These calculated values have been blurred a little, so none is exact

| Crystal | Symmetry | Case | Method | Remark | Result |
|---|---|---|---|---|---|
| A-type lanthanum sesquioxide | - | substitutional C impurity at the La site (C_{La}) | approximate HSE06 | C_La(-5) may not be converged; C_La can rearrange into a lower defect; the host may rearrange around C_La(-5); the host may rearrange around C_La(-4) | (4−/5−) charge transition level above the VBM 4.14 eV |
| corundum (aluminum(III) oxide) | - | substitutional C impurity at the O site next to a substitutional Cl impurity at the O site (C_{O}–Cl_{O}) | approximate HSE06 | - | association energy for neutral pair from neutral constituents (positive if bound) 5.4 eV |
| w-aluminium nitride | - | substitutional Si impurity at the Al site next to interstitial N (Si_{Al}–Nᵢ) | approximate HSE06 | - | (1+/0) charge transition level above the VBM 1.82 eV |
| ZrSiO4 | I41/amd | Sn migration by the interstitial mechanism, zircon-type, charge +4 | approximate r2SCAN | In r2SCAN a form with the displaced host atom further from the guest, or the host further rearranged, lies up to 0.6 eV below the lowest compact form | migration energy barrier along the [0 0 1] direction 0.7 eV |
| monoclinic hafnium(IV) oxide | - | substitutional S impurity at the O site (S_{O}) | approximate HSE06 | the host may rearrange around S_O(+6); S_O(+6) may not be converged | (6+/4+) charge transition level above the VBM 1.61 eV |
| wurtzite gallium mononitride | P6₃mc | substitutional In impurity at the Ga site next to a substitutional Mn impurity at the Ga site (In_{Ga}–Mn_{Ga}) | approximate HSE06 | - | (0/1−) charge transition level above the VBM 1.59 eV |
| diamond cubic elemental silicon | - | C at a substitutional site next to Cl at an interstitial site (C_{Si}–Clᵢ) | approximate HSE06 | the host may rearrange around C_Si–Cl_i(0) | (1+/0) charge transition level above the VBM 0.74 eV |
| quartz (silicon(IV) oxide) | P3₂21 | substitutional Mg impurity at the Si site next to a substitutional Mg impurity at the Si site (Mg_{Si}–Mg_{Si}) | approximate HSE06 | Mg_Si–Mg_Si can rearrange into a lower defect; the host may rearrange around Mg_Si(0) | association energy for neutral pair from neutral constituents (positive if bound) 4.05 eV |
| beta-trisilicon tetranitride | - | substitutional Mg impurity at the Si site next to a substitutional Ti impurity at the Si site (Mg_{Si}–Ti_{Si}) | approximate HSE06 | some electrons of Mg_Si–Ti_Si(-3) may be the host's own | association energy for Mg_{Si}²⁻ + Ti_{Si}¹⁻ ⇌ (Mg_{Si}-Ti_{Si})³⁻ (positive if bound) -1 eV |
| indium gallium zinc oxide (InGaZnO₄) | P2/m | substitutional N impurity at the O site next to the Ga vacancy (N_{O}–V_{Ga}), compositionally ordered alloy | approximate HSE06 | the host may rearrange around N_O–v_Ga(+1); the host may rearrange around N_O–v_Ga(0) | (1+/0) charge transition level above the VBM 1.78 eV |
| 4H-carborundum | - | substitutional F impurity at the C site next to a substitutional Ti impurity at the Si site (F_{C}–Ti_{Si}) | approximate HSE06 | - | (0/1−) charge transition level above the VBM 2.47 eV |
| cubic Sc2O3 | Ia-3 | Mg on Sc's site next to N on O's site | approximate HSE06 | - | association energy for Fermi level in the middle of the gap (positive if bound) -0.77 eV |
| 2H-tungsten(IV) selenide | - | substitutional N impurity at the Se site next to a substitutional N impurity at the Se site (N_{Se}–N_{Se}) | approximate HSE06 | N_Se–N_Se(-1) has its parts in two layers; N_Se–N_Se(-2) has its parts in two layers | (1−/2−) charge transition level above the VBM 0.6 eV |
| m-zirconium(IV) oxide | - | substitutional N impurity at the O site next to a substitutional Sc impurity at the Zr site (N_{O}–Sc_{Zr}) | approximate HSE06 | the host may rearrange around N_O(+3) | association energy for N_{O}³⁺ + Sc_{Zr}¹⁻ ⇌ (N_{O}-Sc_{Zr})²⁺ (positive if bound) 1.62 eV |
| zincblende SiGe | F4̄3m | substitutional B impurity at the Ge site next to a substitutional Ga impurity at the Si site (B_{Ge}–Ga_{Si}), compositionally ordered alloy | approximate HSE06 | - | association energy for Fermi level at the valence band maximum (positive if bound) -0.21 eV |
| HfZrO4 | Pc | La on Hf's site next to a vacancy of O, an ordered alloy | approximate HSE06 | - | (1+/0) charge transition level above the VBM 4.01 eV |